Ca3Sr2Co4 (P-3m1) | ML-DFT-r2SCAN | shear modulus 12 GPa
CrMgLuS<sub>4</sub> (No. 74), Lu diffusing interstitially, ion charge: 1, path: the easiest | ML-HSE06 on a learned potential's paths | migration energy barrier 1.1 eV